crystal, space group, system, method, remark, result
CuYS2, "P3m1, trigonal", -, ML-GW (G0W0 from r²SCAN), -, predicted band gap 2.11 eV
Al5PbSi, P4/mmm, -, ML-PBEsol + SOC, -, resistivity at 300 K 11.6 μΩ cm
Na6Co2O2(O2)3, "R3m, rhombohedral", -, ML-r2SCAN, -, formation energy -1.35 eV per atom
CaDy2Ta2WN6, "C2221, orthorhombic", (011)-oriented surface, ML-r2SCAN, -, surface energy 2.16 J/m²
LaAsS, "Pnma, orthorhombic", -, ML-r²SCAN+rVV10, without LO-TO splitting, highest zone-center phonon frequency 272 cm⁻¹
La8SnTi7O24, "I4mm, tetragonal", -, ML-r2SCAN, -, hole mass 3.6 m_e
Cu2Ga2O5, "Cmc21, orthorhombic", "(011)-oriented surface, from the bulk band edges", ML-r²SCAN+U, -, ionization potential 6.47 eV
ONbSn, "P63/mmc, hexagonal", -, ML-r2SCAN, -, resistivity at 300 K 24.7 μΩ cm
HfZr2O3, "P1, triclinic", "neutral missing zirconium atom, Zr-rich", ML-r2SCAN, -, formation energy 2.58 eV
Pt3Sn(111)/1L GaS, -, -, ML-r²SCAN+rVV10 with HSE06 band edges, this method failed a lab check, electron barrier 1.18 eV
SiO2, "I-42d, tetragonal", boron substitutional on silicon, ML-HSE06, further charges may be stable, transition level above valence band (+1/0) 0.13 eV
zinc-blende ZnTe, -, nitrogen substitutional on tellurium, ML-r²SCAN+rVV10 with HSE06 band edges, further charges may be stable, transition level above valence band (0/-1) 0.07 eV